# A fitted model's guesses for possibly hypothetical materials (not calculations)

| formula | symmetry | system | method | remark | result |
|---|---|---|---|---|---|
| YGG garnet | - | Ga–Y antisite pair, charge: 0 | ML-r2SCAN meta-GGA | - | close anti-site pair energy 2.8 eV |
| YMg8Sn8Pd3 | P-3m1, No. 164 | - | ML-r2SCAN meta-GGA | - | estimated E_gap 0.0 eV |
| Nb11O13 | P4/mmm | - | ML-r2SCAN meta-GGA | - | plasma frequency 2.8 eV |
| TaN-terminated ε-TaN-structured TaN (11−21) covered by Li (110) | - | - | ML-r2SCAN+rVV10 | this method failed a lab check | work of separation 2.2 J/m2 |
| Nb3V2Te4 | C2/m, No. 12 | - | ML-DFT (PBEsol) | - | shear modulus μ 43 GPa |
| Hf2TiO5 | P2_1/c, No. 14 | - | ML-r2SCAN+U | without LO-TO splitting | highest optical phonon frequency at Γ 719 cm^-1 |
| Ti52VFe4Si23 | P4/mmm, No. 123 | - | ML-r2SCAN meta-GGA | - | estimated E_gap 0.0 eV |
| V5Fe6Sb | I4/mmm, No. 139 | - | ML-r2SCAN meta-GGA | - | plasma frequency 2.9 eV |
| palladium diselenide (PdSe2) | C2/c, No. 15 | - | ML-r2SCAN meta-GGA | - | shear modulus μ 28 GPa |
| amorphous Sb19Sn15Se66 | - | - | ML-r2SCAN meta-GGA | a learned potential made the glass | ε(0) 22 |
| Si0.81Mg0.19O1.43N0.25 glass | - | - | ML-r2SCAN+rVV10 | a learned potential made the glass | density 2.5 g/cm^3 |
| In0.3125Al0.3125Ga0.375As0.5Sb0.5/AlAs1−xSbx (x = 0.875) heterojunction grown on In0.375Ga0.625As(001) | - | - | ML-HSE06 + SOC | this method failed a lab check | band offset CBM(AlAs0.125Sb0.875) − CBM(In0.3125Al0.3125Ga0.375As0.5Sb0.5) 0.1 eV |
| PaSc | P4/mmm | (111) surface | an ML model of the study of adsorption in HSE06+D4 (starting from r2SCAN's structures) | - | F adsorption energy (HSE06+D4) -2.8 eV |
| Pnma LaRhO3(100) on P-4m2 Si3Ge(112) [diamond structure (110)] | - | - | ML-r2SCAN+rVV10 with HSE06 band edges | - | band offset VBM(LaRhO3) − VBM(Si3Ge) -1.2 eV |
| InNbN2 | P6_3/mmc, No. 194 | N self-interstitial (N(i)) | ML-r2SCAN with HSE06 band edges | further charges may be stable | (0/1+) level relative to the valence band maximum 0.1 eV |
| Ge28As25Se47 glass (at.%) | - | - | ML-r2SCAN+rVV10 | a learned potential made the glass | density 4.5 g/cm^3 |
| gallium antimonate (GaSbO4) | Cm, No. 8 | - | ML-r2SCAN meta-GGA | - | shear modulus μ 92 GPa |
| Fe6BeGe2 | P-62m, No. 189 | - | ML-r2SCAN meta-GGA | - | E_f -0.1 eV per atom |
| FeSn2(LaO3)2 | C2/m, No. 12 | T = 300 K | ML-r2SCAN+U+rVV10 | - | isotopically pure lattice thermal conductivity 2.8 W m-1 K-1 |
| monolayer MoTe2 contacted by Pd (110) | - | - | ML-r2SCAN+rVV10 | - | work of adhesion W_adh for rigid separation 1.7 J/m2 |
| MgCuSe2S2O2F4 | P-1, No. 2 | - | ML-r2SCANh | - | low-frequency dielectric constant 6.5 |
| β-Al1.5In0.25Ga0.25O3/β-(AlxGa1−x)2O3 (x = 0.375) heterojunction grown on β-Al0.5Ga1.5O3(010) | - | - | an ML model of a dielectric-dependent hybrid + SOC | this method failed a lab check | band offset CBM(β-Al0.75Ga1.25O3) − CBM(β-Al1.5In0.25Ga0.25O3) -0.2 eV |
| Nb2Pt (210) surface | Pnma, No. 62 | - | an ML model of the study of adsorption in HSE06 (starting from r2SCAN's structures) | - | hybrid-DFT (HSE06) adsorption energy for *H -1.1 eV |
| TlFe2S2 | Cmcm, No. 63 | - | ML-r2SCAN meta-GGA | - | low-frequency dielectric constant 27 |